| formula | space group | system | method | remark | result |
|---|---|---|---|---|---|
| PtF₂Ga₇ | C222 | (101) slab | ML-DFT-r2SCAN | - | E_vac − EF 4.3 eV |
| Sr4Hf3ZrO12 | P-1 | Hf vacancy | ML-DD-RSH-CAM | further charges may be stable | (0/+) thermodynamic transition level above the valence band edge 2.2 eV |
| Ta₂WMo₂Si₃ | Ibam | (112) slab | ML-DFT-r2SCAN | - | surface energy γ 2.6 J/m2 |
| In₀.₅Al₀.₅As₀.₅₆₂₅P₀.₄₃₇₅/In₀.₃₇₅Ga₀.₆₂₅As₀.₈₇₅P₀.₁₂₅ heterojunction, pseudomorphic on AlP₀.₆₈₇₅Sb₀.₃₁₂₅(001) | - | - | ML-HSE06+SOC | this method failed a lab check | conduction band discontinuity ΔEc (positive if higher in In₀.₃₇₅Ga₀.₆₂₅As₀.₈₇₅P₀.₁₂₅) -0.5 eV |
| Ca₂MgO₃ | P3̄m1 | (0001) slab, from the bulk band edges | ML-DFT-HSE06 | - | E_vac − E_VBM 5.0 eV |
| Sc₈PtAu₂ | C2/m | - | ML-DFT-r2SCAN | - | ħω_p 1.6 eV |
| CaMoO₄ (001) [I4₁/a] deposited on Ba₂BiSbO₆ (0001) [R3̄] | - | - | ML-r2SCAN+rVV10 with HSE06 band edges | - | valence band discontinuity ΔEv (positive if higher in CaMoO₄) -3.6 eV |
| amorphous Si49Pd29B13Ti9 oxide | - | - | ML-DFT-r2SCAN | a learned potential made the glass | static relative permittivity εr 6.7 |
| K₂Se₂O₅ | P1 | - | ML-DFT-r2SCAN | - | effective mass of holes 6 m_e |
| LaCu₂ (101̄0) [P6/mmm]/TbHg (110) [Pm3̄m] junction | - | - | ML-r2SCAN+rVV10 | this method failed a lab check | ideal work of separation 2.5 J/m2 |
| HfN (100) [Fm3̄m]/CaMg₂As₂ (0001) [P3̄m1] junction | - | - | ML-r2SCAN+rVV10 | this method failed a lab check | ideal work of separation 1.1 J/m2 |
| a-(La₂O₃)₀.₆₃₉(CaO)₀.₂₆₂(SiO₂)₀.₀₉₈ | - | - | ML-r2SCAN+rVV10 | a learned potential made the glass | volumetric mass density 5.7 g/cc |